Estimates, from a fitted model

For each compound: ML-estimated high-frequency dielectric constant; ML-estimated Debye temperature [K]; ML-estimated forbidden gap [eV]; ML-estimated incompressibility [gigapascals]
Fe₀.₄₄Cu₀.₅₆Cr₂S₄: 11.4 380 0.73 89
Cl₃F₈K₂Mg₂Sb: 2.07 280 4.94 29.0
Al₀.₉₄In₀.₀₆N: 4.28 870 5.33 200
Ca₃In₃P₅: 9.5 310 1.28 57
CsGaRh₂S₅: 7.2 250 1.41 47.7
Cl₁₃Co₃Cs₆Na: 2.64 160 3.76 17.1
cesium tetraiodogallate (CsGaI₄): 3.62 100 3.04 9.8
Ta2NiO5: 5.5 400 2.39 198
FeTe₀.₁₁Se₀.₈₉: 10.6 210 0.68 36.0
Fe₂HgO₄: 5.5 340 1.73 150
Lu₂O₇W₂ (Fd3̄m): 5.6 400 0.39 193
NaNiO₄V: 3.76 490 2.20 82
FePrS₃: 10.0 300 0.69 77
Bi₀.₇₃Y₀.₂₇VO₄ (I4₁/amd): 5.1 340 2.62 97
Co2Mg2Fe12O22: 5.2 560 1.80 180
Yb2HgS4: 6.1 210 2.12 72
Ag2Te6S: 18.6 150 0.57 33.6
K₀.₈Na₀.₂H: 2.71 330 4.71 16.3
La₂Se₄Zn: 7.4 230 1.99 57
CdGa₆S₁₀: 5.3 290 3.29 46.4
Ca₃P₀.₁As₁.₉: 7.6 300 1.59 46.2
Al₂B₂CaS₇: 4.57 340 3.73 41.6
Ga₀.₃Al₀.₇CuS₂ (I4̄2d): 5.7 370 3.02 96
Rb3GaAs2: 5.7 150 1.10 18.3